A fitted model's guesses:

Within ML-DFT (r2SCAN), the Cu host with S solute at T = 650 K is found to have a free energy of grain boundary segregation of -0.97 eV. orthorhombic Tc$_2$NiRu (Cmcm) was studied in ML-DFT (r2SCAN), where its bulk modulus equals 313 GPa.